Surrogate-model predictions for known or invented materials (not first-principles results).

When a-Al0.84Ti0.16O1.58 is calculated with ML-HSE (remark: a learned potential made the glass), the estimated gap with tail states is 4.47 eV.
When amorphous Ge51Sc26Al18Y5 oxide is calculated with ML-HSE (remark: a learned potential made the glass), the estimated gap with tail states is 4.91 eV.
When amorphous Si75Sc18La7 oxide is calculated with ML-HSE (remark: a learned potential made the glass), the estimated gap with tail states is 5.77 eV.
When amorphous Y52Sr26La11Mg11 oxide is calculated with ML-r²SCAN (remark: a learned potential made the glass), the estimated gap with tail states is 3.61 eV.
When a-Si0.65Al0.27Sc0.08O1.825 is calculated with ML-r²SCAN (remark: a learned potential made the glass), the estimated gap with tail states is 4.43 eV.
We ran ML-r²SCAN on glassy Si0.85Ta0.1Sr0.05Ox (remark: a learned potential made the glass) and found that its estimated gap with tail states is 4.10 eV.
When a-As14Sb16Te70 is calculated with ML-r2SCAN+D3 (remark: a learned potential made the glass), the estimated gap without tail states is 0.89 eV.
When amorphous Ge28Si10Se62 is calculated with ML-r2SCAN+D3 (remark: a learned potential made the glass), the estimated gap without tail states is 1.77 eV.
When a-Ge22Se39Te39 is calculated with ML-HSE (remark: a learned potential made the glass), the estimated gap without tail states is 1.70 eV.
When a-As9Si20Te71 is calculated with ML-HSE (remark: a learned potential made the glass), the estimated gap without tail states is 1.54 eV.
We ran ML-r²SCAN on amorphous Ta45Si35Mg20 oxynitride with 28% N (remark: a learned potential made the glass) and found that its estimated gap with tail states is 2.67 eV.
We ran ML-r²SCAN on a-Si0.75Y0.22Sr0.03O1.86 (remark: a learned potential made the glass) and found that its estimated gap with tail states is 4.73 eV.